Machine-learning estimates, not calculations

Ru$_{5}$Si$_{3}$(100) covered by titanium aluminide (110) by ML-estimated r2SCAN+rVV10 -> work of separation 4.8 J/m²
barium bromide (100) covered by ThGe(100) by ML-estimated r2SCAN+rVV10 (remark: this method failed a lab check: work of separation) -> work of separation 0.6 J/m²
CuZn(110) bonded to 4H-type silicon carbide (10$\bar{1}$0) by ML-estimated r2SCAN+rVV10 (remark: this method failed its lab check) -> work of separation 2.6 J/m²
magnesium sulfide (100) covered by HoHg(100) by ML-estimated r2SCAN+rVV10 (remark: this method failed a lab check: work of separation) -> work of separation 1.6 J/m²
lutetium(10$\bar{1}$1) covered by titanium diselenide (0001) by ML-estimated r2SCAN+rVV10 -> work of separation 3 J/m²
copper(111) covered by Cu$_{2}$SnTe$_{3}$(010) by ML-estimated r2SCAN+rVV10 -> work of separation 1.3 J/m²
lead(111) covered by fcc cobalt(111) by ML-estimated r2SCAN+rVV10 -> work of separation 2.4 J/m²
gallium arsenide (100) covered by lithium hydroxide (001) by ML-estimated r2SCAN+rVV10 -> work of separation 0.3 J/m²
barium hexafluorostannate (11$\bar{2}$0) covered by molybdenum phosphide (10$\bar{1}$0) by ML-estimated r2SCAN+rVV10 (remark: this method failed a lab check: work of separation) -> work of separation 0.3 J/m²
Pd$_{3}$Sn(110) covered by Nb$_{3}$S$_{4}$(10$\bar{1}$0) by ML-estimated r2SCAN+rVV10 -> work of separation 1.9 J/m²
Pt3Sn(111) on Y2Si2O7(111) (thortveitite structure) by ML-estimated r2SCAN+rVV10 (remark: this method failed a lab check: a work of adhesion's change between two substrates) -> work of separation 0.9 J/m²
lanthanum antimonide (100) covered by Ta$_{5}$B$_{6}$(010) by ML-estimated r2SCAN+rVV10 -> work of separation 2.4 J/m²
HoTl(111) covered by Pd$_{7}$Se$_{2}$(100) by ML-estimated r2SCAN+rVV10 -> work of separation 3.6 J/m²
cubic lanthanum(111) covered by thorium mononitride (111) by ML-estimated r2SCAN+rVV10 -> work of separation 2.5 J/m²
rubidium fluoride (100) covered by thorium monoselenide (100) by ML-estimated r2SCAN+rVV10 (remark: this method failed a lab check: work of separation) -> work of separation 0.4 J/m²
Ru$_{4}$Si$_{3}$(010) covered by LaZn$_{5}$(10$\bar{1}$0) by ML-estimated r2SCAN+rVV10 -> work of separation 2.8 J/m²